{"formula": "Na2CdGeO4", "sg": "I-42m", "case": "V_O, at the allowed chemical potentials that minimize its formation energy", "xc": "ML-r2SCAN with HSE06 band edges", "remark": "further charges may be stable", "formation energy with the Fermi level at midgap [eV]": 0.56}